Learned estimates of DFT results for real and hypothetical materials (not first-principles results)

Calculations on La<sub>2</sub>FeNSi<sub>4</sub> (Amm2) with ML-r²SCAN yield a largest local spin moment inside an integration sphere of 1.9 Bohr magnetons. Calculations on MnMgTi(PO<sub>4</sub>)<sub>3</sub> (R3c) with ML-r²SCAN+U yield a largest local spin moment inside an integration sphere of 4.1 Bohr magnetons. Calculations on Y9Fe2N8 (Imm2) with ML-r²SCAN yield a largest local spin moment inside an integration sphere of 2.4 Bohr magnetons. With ML-r²SCAN, we obtain for YRuIn (P-62m) a largest local spin moment inside an integration sphere of 0.5 Bohr magnetons. Calculations on ThNiAs2 (P4/nmm) with ML-r²SCAN yield a largest local spin moment inside an integration sphere of 0.4 Bohr magnetons. With ML-r²SCAN, we obtain for Ca<sub>2</sub>Mn<sub>2</sub>ZnO<sub>10</sub> (P222<sub>1</sub>) a largest local spin moment inside an integration sphere of 1.6 Bohr magnetons. With ML-r²SCAN+U, we obtain for CaNi2Au6O12 (I41/amd) a largest local spin moment inside an integration sphere of 1.7 Bohr magnetons. With ML-r²SCAN, we obtain for Zn7Ir6 (R-3m) a largest local spin moment inside an integration sphere of 0.4 Bohr magnetons. Calculations on InFeF<sub>3</sub> (C2/m) with ML-r²SCAN+U+rVV10 yield a largest local spin moment inside an integration sphere of 3.4 Bohr magnetons. With ML-r²SCAN+U, we obtain for Cs<sub>6</sub>Na<sub>2</sub>Co<sub>5</sub>I<sub>2</sub>O<sub>21</sub> (Cmce) a largest local spin moment inside an integration sphere of 2.7 Bohr magnetons. With ML-r²SCAN, we obtain for Mg4VC4 (P-1) a largest local spin moment inside an integration sphere of 0.5 Bohr magnetons. Calculations on Co<sub>4</sub>Ge<sub>5</sub> (Pnma) with ML-r²SCAN yield a largest local spin moment inside an integration sphere of 0.8 Bohr magnetons. With ML-r²SCAN+U, we obtain for Ba<sub>2</sub>LuCu<sub>2</sub>FeO<sub>7</sub> (Ima2) a largest local spin moment inside an integration sphere of 3.7 Bohr magnetons. With ML-r²SCAN, we obtain for VFe<sub>4</sub>Ag<sub>3</sub> (Fmmm) a largest local spin moment inside an integration sphere of 2.9 Bohr magnetons. With ML-r²SCAN, we obtain for Sc<sub>4</sub>Eu<sub>7</sub>Ge<sub>6</sub> (Im-3m) a largest local spin moment inside an integration sphere of 6.8 Bohr magnetons. Calculations on Ta<sub>2</sub>Ni<sub>4</sub>GeS<sub>6</sub>O<sub>5</sub> (Cm) with ML-r²SCAN+U yield a largest local spin moment inside an integration sphere of 1.5 Bohr magnetons. Calculations on SrMnGa<sub>3</sub> (I-4m2) with ML-r²SCAN yield a largest local spin moment inside an integration sphere of 3.8 Bohr magnetons. With ML-r²SCAN+U, we obtain for Sr2Fe7O18 (P-1) a largest local spin moment inside an integration sphere of 3.5 Bohr magnetons. With ML-r²SCAN, we obtain for LaFe<sub>2</sub>PC (Cmcm) a largest local spin moment inside an integration sphere of 2.2 Bohr magnetons. With ML-r²SCAN+U, we obtain for K<sub>2</sub>Fe<sub>2</sub>B<sub>8</sub>Br<sub>3</sub>Cl<sub>3</sub>O<sub>12</sub> (P2<sub>1</sub>/c) a largest local spin moment inside an integration sphere of 3.5 Bohr magnetons. Calculations on V<sub>2</sub>RuCo (C2/m) with ML-r²SCAN yield a largest local spin moment inside an integration sphere of 1.3 Bohr magnetons. Calculations on Sc<sub>2</sub>TiFe<sub>3</sub>B<sub>12</sub> (I4/mcm) with ML-r²SCAN yield a largest local spin moment inside an integration sphere of 1.6 Bohr magnetons. Calculations on SrCaFe<sub>2</sub>Sb<sub>2</sub>F<sub>2</sub> (P4mm) with ML-r²SCAN yield a largest local spin moment inside an integration sphere of 3.0 Bohr magnetons. With ML-r²SCAN, we obtain for Dy<sub>2</sub>Co<sub>2</sub>GeSiC (Cm) (remark: 4f moments left out) a largest local spin moment inside an integration sphere of 0.6 Bohr magnetons.